ML-r2SCAN+rVV10 predicts that Fd-3m LaNi2 (100) on a R-3c Al2O3 (11-23) substrate (remark: this method failed a lab check) has a separation work of 2.3 J/m2. ML-HSE06 + spin-orbit coupling predicts that In0.25Ga0.75As0.3125Sb0.6875/In0.5Ga0.5Sb (substrate: InAs0.8125P0.1875(001)) (remark: this method failed a lab check) has a valence band discontinuity ΔE_v (positive if higher in the first layer) of -0.3 eV. ML-r2SCAN gives the (210) facet of AlPdAu (F-43m, no. 216) a γ_surf of 1.2 J/m2. ML-r2SCAN+U+rVV10 gives MnCe7Rb7I23 (R3, no. 146) (T/K = 300) an isotopically pure lattice thermal conductivity of 0.31 W m-1 K-1. ML-r2SCAN+rVV10 with HSE06 band edges predicts that interstitial H in SnZnSbAs (Cc, no. 9) (in the growth regime where the defect forms most readily) (remark: further charges may be stable) has a formation energy for E_F in the middle of the band gap of 1.6 eV. ML-r2SCAN predicts that SiWOxNy glass (Si:W = 78:22, O:N = 88:12) (remark: a learned potential made the glass) has a formation energy E_f of -2.5 eV per atom. ML-r2SCAN gives the (102) facet of Al2Co6C (Amm2, no. 38) a workfunction of 4.6 eV. ML-HSE06 predicts that Ti on Y's site in Ra2Y(CO3)2F3 (Pbcn) (remark: further charges may be stable) has a (0/+1) defect level above the top of the valence band of 3.2 eV.